# ML estimates for known or invented materials (not calculations)

crystal; space group; case; theory; remark; result
FrCsLaYbBr12; P-1; -; ML-r²SCAN+rVV10; -; electron effective mass 31 m_0
LuSc3(BO3)4; P-1; (22-1) surface, from the bulk band edges; ML-hybrid DFT (HSE06); -; E_vac − E_VBM 8.19 eV
melt-quenched amorphous Al₀.₇Si₀.₃O₁.₄₈₃N₀.₁₁₂; -; -; ML-DFT (r2SCAN); a learned potential made the glass; predicted band gap including tail states 3.79 eV
Hf3Ta5V2Si6; P-3m1; -; ML-DFT (r2SCAN); -; plasma frequency 2.58 eV
VGa2PO8; P-1; Ga and V on each other's sites, charge: 0; ML-DFT (r2SCAN); -; swap energy ΔE_swap for two nearby atoms 1.38 eV
nickel monoaluminide (110) deposited on molybdenum dioxide (010); -; -; ML-r²SCAN+rVV10; this method failed a lab check; work of separation (WoS) 1.53 J/m^2
melt-quenched amorphous 21.2Y₂O₃-40SrO-38.8SiO₂ (mol%); -; -; ML-r²SCAN+rVV10; a learned potential made the glass; density 4.20 g/cm^3
tetragonal Ru₃La₄Ba₃Se₆O₃₃; P4; -; ML-DFT (r2SCAN); without LO-TO splitting; highest phonon wavenumber at q = 0 (without LO–TO splitting) 855 cm⁻¹
melt-quenched amorphous 35.1La₂O₃-41.9TiO₂-23SiO₂ (mol%); -; -; ML-DFT (r2SCAN); a learned potential made the glass; predicted band gap including tail states 3.65 eV
melt-quenched amorphous As₄₂S₅₈; -; -; ML-r²SCAN with HSE06's shift; "a learned potential made the glass; this method failed a lab check"; predicted optical gap E_opt from Tauc extrapolation 2.04 eV
Fe6Co; R-3m; (11-23) surface; ML-DFT (r2SCAN); -; E_vac − E_F 4.05 eV
GdSi on F-terminated diamond(001); -; -; ML-DFT (r2SCAN); -; interfacial energy γ -2.86 J/m^2
ruthenium(0001) deposited on Ti-terminated Ti₂SC(0001); -; -; ML-r²SCAN+rVV10; this method failed a lab check; work of separation (WoS) 5.41 J/m^2
triclinic Cu₄Cd₂ZnMgO₈; P1; at 300 K; ML-r²SCAN+rVV10; -; lattice thermal conductivity without isotope scattering 6.8 W/m·K
melt-quenched amorphous 56.4HfO₂-17.3In₂O₃-10.9Ga₂O₃-15.4ZnO (mol%); -; -; ML-DFT (r2SCAN); a learned potential made the glass; DC dielectric constant 16.6
rhombohedral W₄Y₂Fe; R-3m; -; ML-DFT (r2SCAN); -; bulk modulus B 146 GPa
(211)-oriented cubic AlWFe₂ surface; Fm-3m; -; ML-DFT (r2SCAN); -; E_vac − E_F 4.25 eV
melt-quenched amorphous As₄Te₈₂Se₁₄; -; -; ML-r²SCAN+rVV10; a learned potential made the glass; density 5.57 g/cm^3
ErH2 on diamond(110); -; -; ML-r²SCAN with HSE06 band edges; "this method failed a lab check; 4f levels left out"; Schottky barrier Φ_n 4.28 eV
(100)-oriented monoclinic Ge₂TeSe surface; P2₁/m; -; ML-DFT (r2SCAN); -; E_vac − E_VBM 4.58 eV
Ca5La5Al5Ag5Sn2; P-6m2; -; ML-DFT (r2SCAN); -; plasma frequency 1.96 eV
melt-quenched amorphous Ge₂₀Y₁₃Se₉S₄₁Te₁₇; -; -; ML-r²SCAN+D3; a learned potential made the glass; predicted E_gap (excl. tail states) 1.74 eV
rhodium silicide deposited on gallium nitride (000-1); -; -; ML-DFT (r2SCAN); -; interfacial energy γ 1.53 J/m^2
bilayer NbRhTe₄; -; -; ML-r²SCAN+rVV10; this method failed a lab check; interlayer separation energy 0.367 J/m^2